Surrogate-model predictions for materials that may not exist

Compound & Method & Remark & n-type Schottky barrier [eV] \\
\hline
P6/mmm YGa2(10-11) on Cmc21 SrBi2Ta2O9(110) & ML-r2SCAN+rVV10 with HSE06 band edges & this method failed a lab check & 0.16 \\
P-6m2 ZrTe(10-10) on P31c Si3N4(10-10) & ML-r2SCAN+rVV10 with HSE06 band edges & this method failed a lab check & 4.46 \\
P63mc Ru7B3(0001) on Pa-3 SrN2O6(100) & ML-r2SCAN+rVV10 with HSE06 band edges & this method failed a lab check & 1.27 \\
YSi (010) (Cmcm)/CdSe (110) (F$\bar{4}$3m) & ML-r2SCAN+rVV10 with HSE06 band edges & this method failed a lab check & -0.13 \\